Calculated results with some random noise added

compound  space group  case  method  remark  result
TiO2  -  Cr(i)(+3), rutile, unpaired electrons: 3  approximate r2SCAN  By the program's test, r2SCAN's top is a crossing of two electronic states, and not a smooth saddle  migration energy (along [0 0 1]) 1.41 eV
ZnTe  F-43m  vacancy-assisted Ga on Zn sites (with V_Zn) with charge -1, zinc-blende  approximate r2SCAN  -  hopping barrier for long-range diffusion (in all three dimensions) 1.59 eV
Al2O3  R-3c  interstitial N atom carrying total charge +3, corundum  approximate r2SCAN  r2SCAN's barrier changed by +0.36 eV from the smaller supercell to the larger, so it may not be converged in the cell's size  long-range migration barrier (in all three dimensions) 3.22 eV
MoS2  -  interstitial Ru atom in charge state 0, bulk 2H  approximate HSE06  At the highest saddle the closed shell isn't the lowest electronic state; If the spin changes on the way, to 2 unpaired electrons, the barrier in r2SCAN could be as low as 0.87 eV; If the spin changes on the way, to 2 unpaired electrons, the barrier in HSE06 could be as low as 0.78 eV  migration barrier (within the (0 0 1) plane) 1.44 eV